Machine-learning estimates, not calculations

ML-predicted r²SCAN+rVV10 gives an I4₁md NbAs(103)/P4/mmm CoPt(100) stack a work of separation (WoS) of 2.99 J m⁻².
ML-predicted r²SCAN+rVV10 predicts that a P6/mmm YSi₂(101̄1)/P4₂/n Nb₃Si(100) stack has a work of separation (WoS) of 3.16 J m⁻².
ML-predicted r²SCAN+rVV10 predicts that an I4/mmm In(110)/P3̄m1 Tm₂O₂S(011̄1) stack (remark: this method failed a lab check: work of separation) has a work of separation (WoS) of 0.77 J m⁻².
ML-predicted r²SCAN+rVV10 predicts that an I4/mcm Ir₃Si(101)/P6₃/mmc Hf(101̄0) stack has a work of separation (WoS) of 5.56 J m⁻².
ML-predicted r²SCAN+rVV10 predicts that Zn(0001) in contact with rock salt-structured HfN(110) (remark: this method has passed no lab check, and failed one on pairs that react) has an interfacial cleavage energy of 2.35 J m⁻².
ML-predicted r²SCAN+rVV10 gives P63/mmc Be(0001) on P6/mmm TiB2(10-11) a work of separation (WoS) of 3.45 J m⁻².
ML-predicted r²SCAN+rVV10 gives P63/mmc Sr(0001) on Pm-3m NdCd(110) a work of separation (WoS) of 1.19 J m⁻².
ML-predicted r²SCAN+rVV10 predicts that an I4/m Ti₅Te₄(100)/I4̄2d AgAlSe₂(101) stack (remark: this method failed a lab check: work of separation) has a work of separation (WoS) of 0.32 J m⁻².
ML-predicted r²SCAN+rVV10 gives a Cmcm ScSi(010)/Cmcm VB(010) stack a work of separation (WoS) of 3.16 J m⁻².
ML-predicted r²SCAN+rVV10 predicts that a Fm3̄m KH(110)/Pnma LaLuO₃(100) stack has a work of separation (WoS) of 0.78 J m⁻².
ML-predicted r²SCAN+rVV10 predicts that a Fm3̄m Na₂S(110)/R3̄m NiBr₂(0001) stack has a work of separation (WoS) of 0.26 J m⁻².
ML-predicted r²SCAN+rVV10 predicts that Imm2 Cu2SnTe3(101) on R-3m PtCoO2(01-12) has a work of separation (WoS) of 1.13 J m⁻².
ML-predicted r²SCAN+rVV10 gives a P6̄m2 TaN(112̄0)/Cmce Ga(100) stack a work of separation (WoS) of 2.71 J m⁻².
ML-predicted r²SCAN+rVV10 predicts that a Fm3̄m VN(100)/P6/mmm YSi₂(112̄0) stack has a work of separation (WoS) of 1.24 J m⁻².
ML-predicted r²SCAN+rVV10 gives a Pm3̄m TbZn(100)/P4/nmm LaSF(001) stack (remark: this method failed a lab check: work of separation) a work of separation (WoS) of 1.74 J m⁻².
ML-predicted r²SCAN+rVV10 predicts that C2/m Ti8Se3(001) on P63/mmc NiSb(0001) has a work of separation (WoS) of 3.35 J m⁻².
ML-predicted r²SCAN+rVV10 gives Fm-3m Li2S(110) on Cmcm AgCuS(110) a work of separation (WoS) of 0.71 J m⁻².
ML-predicted r²SCAN+rVV10 gives Pb(111) on YVO4(100) (zircon structure) (remark: this method failed a lab check: a work of adhesion's change between two substrates) an interfacial cleavage energy of 0.44 J m⁻².
ML-predicted r²SCAN+rVV10 predicts that a Pm3̄m TbHg(100)/Fm3̄m Au(100) stack has a work of separation (WoS) of 3.36 J m⁻².
ML-predicted r²SCAN+rVV10 predicts that Pm-3m RuAl(110) on Pm-3m NbO(100) has a work of separation (WoS) of 4.52 J m⁻².
ML-predicted r²SCAN+rVV10 predicts that a P6₃/mmc Ti₃SiC₂(0001)/P4₂/nmc ZrO₂(001) stack (remark: this method failed a lab check: work of separation) has a work of separation (WoS) of 3.31 J m⁻².
ML-predicted r²SCAN+rVV10 gives P41212 TeO2(100) on P-3m1 AgScSe2(10-12) a work of separation (WoS) of 0.65 J m⁻².
ML-predicted r²SCAN+rVV10 predicts that a Fd3̄m LaPt₂(110)/P6₃/mmc Tc(0001) stack has a work of separation (WoS) of 3.46 J m⁻².
ML-predicted r²SCAN+rVV10 gives I4/mmm Y2BiO2(001) on I4/mcm CoSn2(110) a work of separation (WoS) of 2.21 J m⁻².
ML-predicted r²SCAN+rVV10 predicts that a Pm3̄m SrZrO₃(110)/I4̄2d MgSiAs₂(101) stack has a work of separation (WoS) of 1.14 J m⁻².
ML-predicted r²SCAN+rVV10 gives a P6₃/mmc Co(0001)/P6₂22 TaGe₂(101̄1) stack a work of separation (WoS) of 3.28 J m⁻².
ML-predicted r²SCAN+rVV10 predicts that a Fm3̄m Co(110)/R3̄c Ti₂O₃(112̄0) stack has a work of separation (WoS) of 2.75 J m⁻².
ML-predicted r²SCAN+rVV10 predicts that Cmcm Gd3NbO7(100) on F-43m CuI(110) has a work of separation (WoS) of 0.79 J m⁻².
ML-predicted r²SCAN+rVV10 predicts that Fddd Ag2SeO4(001) on R-3m B6As(01-12) has a work of separation (WoS) of 3.3 J m⁻².
ML-predicted r²SCAN+rVV10 predicts that Al(001) in contact with Re-terminated rhenium diboride-structured ReB₂(0001) (remark: this method has passed no lab check, and failed one on pairs that react) has an interfacial cleavage energy of 4.53 J m⁻².
ML-predicted r²SCAN+rVV10 predicts that Pm-3n Nb3Sn(100) on Fm-3m HoTe(100) has a work of separation (WoS) of 1.87 J m⁻².
ML-predicted r²SCAN+rVV10 predicts that Pm-3m Ti3AlC(100) on P63/mmc MoTe2(0001) (remark: this method failed a lab check: work of separation) has a work of separation (WoS) of 0.98 J m⁻².